Machine-learning estimates, not calculations

With ML-HSE06, we obtain for the 1NN complex of a single Be interstitial with a vacancy left by a missing Hf atom in monoclinic HfO2 [P21/c] (remark: shallow levels aren't counted) a transition level for +1/0 relative to the VBM of 1.32 eV. Calculations on Ni on Al's site next to Sc on Al's site in θ-Al2O3 with ML-estimated HSE06 (remark: shallow levels aren't counted) yield a transition level above valence band (0/-1) of 1.72 eV. With ML-predicted HSE06, we obtain for a single H atom replacing Si paired with the N_C substitutional defect at nearest-neighbour distance in 4H-SiC (remark: shallow levels aren't counted) a 0/-1 ionization level above the VBM of 1.15 eV. With ML-HSE06, we obtain for the 1NN complex of substitutional As on the N site with substitutional Ba on the Ga site in hexagonal GaN (remark: shallow levels aren't counted) a transition level above valence band (0/-1) of 1.56 eV.